Estimated by a model fitted to DFT

C2/m Nb2Se(001) on Fm-3m Co2MnGe(111) by estimated r²SCAN+rVV10 -> ideal work of separation 2.6 J/m^2
cubic YH2 (110) deposited on cubic BN (110) by estimated r²SCAN+rVV10 (remark: this method failed a lab check: work of separation) -> ideal work of separation 1.9 J/m^2
P4/nmm PaAs2(001) on C2/m AlWO4(20-1) by estimated r²SCAN+rVV10 (remark: this method failed a lab check: work of separation) -> ideal work of separation 0.9 J/m^2
Rh(001) on Zr-ended ZrB2(0001) (aluminium diboride structure) by estimated r²SCAN+rVV10 (remark: this method has passed no lab check, and failed one on pairs that react) -> ideal work of separation 6.3 J/m^2
hexagonal Ti2AlC (0001) deposited on rhombohedral PdCoO2 (0001) by estimated r²SCAN+rVV10 -> ideal work of separation 6.5 J/m^2
SiO2 (100) [P4_12_12] deposited on cubic RuGe (110) by estimated r²SCAN+rVV10 -> ideal work of separation 2 J/m^2
P63/mmc V2GaC(0001) on I4/m Ba2CaWO6(110) by estimated r²SCAN+rVV10 (remark: this method failed a lab check: work of separation) -> ideal work of separation 2.4 J/m^2
body-centered cubic Li (110) deposited on orthorhombic LaRhO3 (100) by estimated r²SCAN+rVV10 (remark: this method failed a lab check: work of separation) -> ideal work of separation 3.4 J/m^2
hexagonal Ti3Se4 (10-10) deposited on orthorhombic GdScO3 (110) by estimated r²SCAN+rVV10 (remark: this method failed a lab check: work of separation) -> ideal work of separation 1.6 J/m^2
orthorhombic AlInN2 (010) [wurtzite (10-10)] deposited on tetragonal BaWO4 (001) by estimated r²SCAN+rVV10 -> ideal work of separation 0.9 J/m^2
tetragonal Ta2Ni (110) deposited on zircon-type ZrSiO4 (110) by estimated r²SCAN+rVV10 (remark: this method failed a lab check: work of separation) -> ideal work of separation 2.1 J/m^2
orthorhombic CoGe2 (110) deposited on trigonal TiS2 (0001) by estimated r²SCAN+rVV10 (remark: this method failed a lab check: work of separation) -> ideal work of separation 1.2 J/m^2
CuAu (101)/tetragonal zirconia-type ZrO2 (101) by estimated r²SCAN+rVV10 (remark: this method failed a lab check: a work of adhesion's change between two substrates) -> ideal work of separation 0.8 J/m^2
Pm-3m FeRh(110) on Fm-3m Rb2Se(110) by estimated r²SCAN+rVV10 (remark: this method failed a lab check: work of separation) -> ideal work of separation 0.9 J/m^2
orthorhombic Nb2B3 (010) deposited on tetragonal YB4 (001) by estimated r²SCAN+rVV10 -> ideal work of separation 4.8 J/m^2
Li (110)/polar orthorhombic hafnia-type HfO2 (210) by estimated r²SCAN+rVV10 (remark: this method failed a lab check: a work of adhesion's change between two substrates) -> ideal work of separation 1.5 J/m^2
cubic CoSi2 (110) deposited on cubic HoTl (110) by estimated r²SCAN+rVV10 -> ideal work of separation 2.9 J/m^2
orthorhombic Cr3C2 (101) deposited on tetragonal CuGaSe2 (101) by estimated r²SCAN+rVV10 (remark: this method failed a lab check: work of separation) -> ideal work of separation 2.1 J/m^2
monoclinic ZrTe3 (001) deposited on orthorhombic inverse perovskite Sr3SiO (100) by estimated r²SCAN+rVV10 (remark: this method failed a lab check: work of separation) -> ideal work of separation 1.2 J/m^2